# ML estimates for possibly hypothetical materials (not first-principles results)

We ran ML-r2SCAN+U on Fe2MnO4 [P4322] (remark: without LO-TO splitting) and found that its highest zone-center phonon frequency is 664 cm⁻¹. When MnHfBr6 [P-31c, #163] (at T = 300 K) is calculated with ML-r2SCAN+U+rVV10, the isotopically pure lattice thermal conductivity is 0.99 W/(m K).